Estimates for ideal, clean interfaces

orthorhombic V6Si5 (011)/body-centered cubic V (110) by ML-predicted r2SCAN+rVV10 -> work of interfacial separation 4.42 J m-2
rock salt-type BaO (110)/Sc (0001) interface by ML-predicted r2SCAN+rVV10 (remark: this method failed a lab check: a work of adhesion's change between two substrates) -> work of separation (WoS) 2.13 J m-2
α-Tl (0001)/tetragonal Ca4As2O (001) by ML-predicted r2SCAN+rVV10 (remark: this method failed a lab check: work of separation) -> work of interfacial separation 0.7 J m-2
Pm-3m NdCd(100) on C2/c LiTa3O8(110) by ML-predicted r2SCAN+rVV10 (remark: this method failed a lab check: work of separation) -> work of interfacial separation 1.88 J m-2